Estimated by a model fitted to DFT

Formula; Functional; Interface separation energy [J m⁻²]
PrOI(001) on CuSbS2(001); surrogate r²SCAN+rVV10; 0.21